These notes report only estimates from a machine-learned model of what the named methods would give, not calculations or measurements. Some random noise has been added.

Checked the ML-estimated r²SCAN dopant segregation energy (positive if the dopant prefers the semiconductor interior to every interface site) for one Ag atom in an interstitial position located at the Si(100)/a-Zr₀.₆Tm₀.₄O₁.₅₄N₀.₁₇ boundary (remark: an idealized interface; a learned potential made the glass) and got -2.4 eV.
Method: ML-estimated HSE; property: binding energy of the complex (neutral pair from neutral constituents, positive means attraction); structure: a complex of interstitial Zn and a Cu-on-Cd substitution in zinc-blende cadmium telluride (F-43m); value: 1.6 eV.
Evaluating the segregation energy (dopant energy at the best interface site minus that inside the semiconductor) for an interface between Au and Ge(100) containing an extra O atom between lattice sites (remark: an idealized interface) with ML-estimated r²SCAN gives 0.0 eV.
With exchange and correlation described by ML-estimated HSE, the binding energy (isolated defects minus complex) for neutral defects for Oᵢ–S_C in zinc-blende silicon carbide is 1.9 eV.
The ML-estimated HSE binding energy of the complex (energy cost of separating the pair) for neutral pair from neutral constituents for a Bi–Pd defect pair (Bi_O–Pd_i) in anatase (titanium dioxide) is 2.75 eV.
Based on ML-estimated HSE, the pairing energy for neutral pair from neutral constituents (positive if bound) for Ru on Si's site next to interstitial S in HfSiO4 (I41/amd) is estimated at about 2.68 eV.
The ML-estimated r²SCAN value of the best-site segregation energy for substitutional B at an interface site in the Rh (fcc)/Si(111) stack (remark: an idealized interface) is about -0.3 eV.
ML-estimated HSE predicts the E<sub>b</sub> (neutral defects, energy released on pairing) for an interstitial Zn atom neighboring substitutional Ru on the Ga site in cubic gallium arsenide to be about 1.1 eV.
For the E_b for neutral defects (energy released on pairing) of a Nb interstitial adjacent to Al-site W (Nb_i–W_Al) in alpha-Al2O3 (R-3c, rhombohedral), ML-estimated HSE yields about 3.4 eV.
At the ML-estimated r²SCAN+rVV10 level, the relaxed separation work for Cu(111) on β-gallia-type Ga₂O₃(100) with B at 11.4 atoms per nm² where the two meet (remark: this method failed a lab check: a work of adhesion's change between two substrates) is 0.63 J m-2.
With the ML-estimated HSE functional, the binding energy (positive if they attract) (between neutral defects) for Te incorporated on the As sublattice paired with Ni incorporated on the Ga sublattice in CuAu-I ordered InGaAs2 (No. 115, ordered alloy structure) works out to 0.9 eV.
In ML-estimated r²SCAN+rVV10, the work of separation (relaxed separated slabs minus the joined interface, per unit area, with the impurity on its preferred side) associated with Fe(110) in contact with NaCl(110) across an interface containing 12.2 Si atoms per square nanometre (remark: this method failed a lab check: a work of adhesion's change between two substrates) is 0.40 J m-2.
Here the incremental interstitial binding energy for the complex formed when an extra Ti atom between lattice sites joins a vacant site bordered by one P in substitutional positions in diamond cubic Si (#227) (remark: all defects neutral) is given by ML-estimated HSE as 2.9 eV.
In ML-estimated HSE, the binding energy (positive if they attract) (between neutral defects) associated with an Ag–F defect pair (Ag_i–F_i) in diamond cubic elemental silicon is 0.93 eV.
